Surrogate-model predictions

ML-HSE06 predicts that S in place of one O atom beside P in place of one Hf atom in monoclinic HfO2 (remark: shallow levels aren't counted) has a E(+3/+1) − E_VBM of 1.83 eV.